Estimated by a model fitted to DFT

ML-estimated DFT-r2SCAN run on zinc telluride, V_Zn-mediated Mg_Zn diffusion, q = -2 finished: migration barrier = 1.26 eV
surrogate DFT-HSE06 run on alpha-alumina, defect pair of N in an interstitial position and Li incorporated on the Al sublattice (remark: shallow levels aren't counted) finished: (0/1−) charge transition level above the VBM = 2.66 eV
estimated DFT-HSE06 run on gallium arsenide, defect pair of Ta incorporated on the Ga sublattice and Li incorporated on the Ga sublattice finished: E_bind ((Li_Ga-Ta_Ga)⁰ formed from Li_Ga²⁻ + Ta_Ga²⁺, > 0 is attractive) = 1.19 eV
ML-DFT-HSE06 run on indium phosphide, defect pair of N in an interstitial position and Ge incorporated on the In sublattice finished: E_bind (Fermi level in the middle of the gap, > 0 is attractive) = 0.57 eV